Estimates for ideal, clean interfaces

surrogate r2SCAN+rVV10 predicts that the Be(0001)/B-terminated MgB2(10−14) interface (remark: this method has passed no lab check, and failed one on pairs that react) has an ideal work of separation of 2.21 J/m2.
surrogate r2SCAN+rVV10 predicts that cubic Mo(100)/cubic LiGa(100) has an ideal work of separation of 3.66 J/m2.
surrogate r2SCAN+rVV10 predicts that hexagonal Ru(10-11)/cubic TiPtGe(110) (remark: this method failed a lab check: work of separation) has an ideal work of separation of 4.72 J/m2.
surrogate r2SCAN+rVV10 predicts that TiO2(100) (P42/mnm)/orthorhombic BaZnOS(110) has an ideal work of separation of 1.17 J/m2.
surrogate r2SCAN+rVV10 gives P213 CoSi(110) on P4/mbm Mo3B2(201) an ideal work of separation of 3.94 J/m2.
surrogate r2SCAN+rVV10 predicts that tetragonal VNi3(112)/tetragonal TiSb2(110) has an ideal work of separation of 3.08 J/m2.
surrogate r2SCAN+rVV10 predicts that tetragonal TiAl(101)/orthorhombic YGe(111) has an ideal work of separation of 2.4 J/m2.
surrogate r2SCAN+rVV10 gives cubic TbHg(110)/orthorhombic Ta5B6(010) an ideal work of separation of 3.23 J/m2.
surrogate r2SCAN+rVV10 predicts that Pm-3m MgPd(110) on P63/mmc YCuO2(11-20) (remark: this method failed a lab check: work of separation) has an ideal work of separation of 1.23 J/m2.
surrogate r2SCAN+rVV10 gives cubic Li3NbO4(110)/cubic BaZrO3(110) an ideal work of separation of 0.9 J/m2.
surrogate r2SCAN+rVV10 gives C2/c LiTa3O8(110) on I-43d Bi4Si3O12(110) an ideal work of separation of 0.66 J/m2.
surrogate r2SCAN+rVV10 gives hexagonal BaAl2O4(0001)/cubic Cu2O(111) an ideal work of separation of 1.67 J/m2.
surrogate r2SCAN+rVV10 gives monoclinic NbSe3(001)/tetragonal Hf3Ge2(110) an ideal work of separation of 2.71 J/m2.
surrogate r2SCAN+rVV10 predicts that P-6m2 WC(10-10) on Cmcm CrB(111) has an ideal work of separation of 4.56 J/m2.
surrogate r2SCAN+rVV10 gives cubic YH2(111)/monoclinic ZrTe3(001) an ideal work of separation of 1.15 J/m2.
surrogate r2SCAN+rVV10 predicts that P6/mmm YCo5(11-21) on P63/mmc ZrNi3(0001) has an ideal work of separation of 3.94 J/m2.